Approximate values from a learned model for real and hypothetical materials:

monoclinic As3 Mg2 P1 Sn2 (#5), Sb_Sn by ML-r2SCAN+rVV10 with HSE06 band edges (remark: further charges may be stable) => transition level above valence band (+1/0) 1.30 eV